| compound | space group | functional | estimated band-gap energy [eV] |
|---|---|---|---|
| tetragonal CuSn4 | P4/mmm, #123 | ML-HSE | 0.00 |
| Sr4MgSi2N6 | Fddd | ML-HSE | 3.00 |
| orthorhombic K2La2Bi2TeF12 | Pmma, #51 | ML-HSE | 3.06 |
| rhombohedral Al23Tc7Sb14Ir2 | R-3, #148 | ML-HSE | 0.40 |
| triclinic Ra(PF6)2 | P1, #1 | ML-HSE | 9.74 |
| monoclinic K6Na2Mg7H22 | C2/m, #12 | ML-HSE | 3.91 |
| triclinic Sn3CaAs2F2 | P-1, #2 | ML-HSE06+D3 | 0.34 |
| tetragonal Cs2SnF6 | P42/mnm, #136 | ML-HSE | 7.66 |
| monoclinic BaSnSb2S6 | P21/c, #14 | ML-G0W0 with spin-orbit coupling | 2.03 |
| AlInSe5 | R3 | ML-HSE | 1.93 |
| Ca3SeF3 | R-3 | ML-HSE | 1.69 |
| orthorhombic CaIn2Cl4 | Pbam, #55 | ML-HSE | 3.05 |
| tetragonal ordered AlAs0.75P0.25 | I-42m, #121 | ML-HSE | 2.08 |
| LaYGeS | R3m | ML-HSE | 0.00 |
| Ra2(VO)3(PF6)F12 | R32 | ML-HSE | 5.33 |
| orthorhombic Rb18Y4Po8Se7 | Immm, #71 | ML-HSE | 1.79 |